ML estimates for materials that may not exist (not first-principles results)

LaBO3(101)/TaON(11-1)
functional: ML-r2SCAN+rVV10 with HSE06 band edges
valence band offset of LaBO3 with respect to TaON: -0.98 eV

RuTe2(100)/Bi2Te2S(0001)
functional: ML-r2SCAN+rVV10 with HSE06 band edges
valence band offset of RuTe2 with respect to Bi2Te2S: -0.10 eV